{"formula": "MgSiN2", "sg": "Pna21", "xc": "ML-GW (G₀W₀@r2SCAN)", "predicted energy gap [eV]": 6.37}
{"formula": "Bi3Mn3O11", "sg": "Pn-3", "xc": "ML-GW (G₀W₀@r2SCAN)", "predicted energy gap [eV]": 0.77}
{"formula": "Al2SiSe", "sg": "P-4m2", "xc": "ML-DD-r2SCANH with spin-orbit coupling", "predicted energy gap [eV]": 1.27}
{"formula": "C₂₈H₃₄N₄O₂", "sg": "P-1, No. 2", "xc": "ML-HSE06 hybrid DFT", "predicted energy gap [eV]": 3.35}
{"formula": "ScVIr₂Sb₂", "sg": "Pmn2₁, No. 31", "xc": "ML-HSE06 hybrid DFT", "predicted energy gap [eV]": 1.06}
{"formula": "Rb₂AgSbTe₄", "sg": "P4/mmm, No. 123", "xc": "ML-DD-r2SCANH with spin-orbit coupling", "predicted energy gap [eV]": 0.47}
{"formula": "K₂ZnGeSe₄", "sg": "I-42m, No. 121", "xc": "ML-evGW0", "predicted energy gap [eV]": 3.46}
{"formula": "La₆Si₃PbO₁₇", "sg": "Ccc2, No. 37", "xc": "ML-G₀W₀@HSE06 with spin-orbit coupling", "predicted energy gap [eV]": 4.65}
{"formula": "Li₂Cu₄Ta₂TeSe₇", "sg": "Pm, No. 6", "xc": "ML-HSE06 hybrid DFT", "predicted energy gap [eV]": 2.11}
{"formula": "La₂₄Sn₃GeSe₂₀", "sg": "C2/m, No. 12", "xc": "ML-HSE06 hybrid DFT", "predicted energy gap [eV]": 0.00}
{"formula": "InBiTe₃", "sg": "Cm, No. 8", "xc": "ML-HSE06 hybrid DFT", "predicted energy gap [eV]": 0.60}
{"formula": "BiInO₂F₂", "sg": "P2/c, No. 13", "xc": "ML-G0W0 with spin-orbit coupling", "predicted energy gap [eV]": 4.38}
{"formula": "C₂₀H₁₅BrN₂O", "sg": "P-1, No. 2", "xc": "ML-HSE06 hybrid DFT", "predicted energy gap [eV]": 3.28}
{"formula": "LaY₂Al₂₁O₃₆", "sg": "C2, No. 5", "xc": "ML-HSE06 hybrid DFT", "predicted energy gap [eV]": 6.27}
{"formula": "Ca₂PbWO₆", "sg": "Fm-3m, No. 225", "xc": "ML-HSE06 hybrid DFT", "predicted energy gap [eV]": 2.71}
{"formula": "ScAl₂GeSe₄", "sg": "P-3m1, No. 164", "xc": "ML-GW (G₀W₀@r2SCAN)", "predicted energy gap [eV]": 1.58}
{"formula": "Ca₅CdSn₃", "sg": "P6₃/mcm, No. 193", "xc": "ML-HSE06 hybrid DFT", "predicted energy gap [eV]": 0.00}
{"formula": "LiMn(SeO₄)F", "sg": "P-1, No. 2", "xc": "ML-HSE06 hybrid DFT", "predicted energy gap [eV]": 4.15}
{"formula": "Li₄CdZnIn₄Te₄S₆", "sg": "C2, No. 5", "xc": "ML-HSE06 hybrid DFT", "predicted energy gap [eV]": 2.41}
{"formula": "C₅H₄O₂", "sg": "Pna2₁, No. 33", "xc": "ML-HSE06 hybrid DFT", "predicted energy gap [eV]": 3.95}
{"formula": "MgNi5As4", "sg": "Cmc21", "xc": "ML-HSE06 hybrid DFT", "predicted energy gap [eV]": 0.00}
{"formula": "Li2Ag4Te3", "sg": "P21/c", "xc": "ML-DD-r2SCANH with spin-orbit coupling", "predicted energy gap [eV]": 0.97}
{"formula": "KSrNb₂O₆F", "sg": "I-4m2, No. 119", "xc": "ML-HSE06 hybrid DFT", "predicted energy gap [eV]": 3.27}
{"formula": "Li₂Se₂S₇", "sg": "Pnma, No. 62", "xc": "ML-HSE06 hybrid DFT", "predicted energy gap [eV]": 2.48}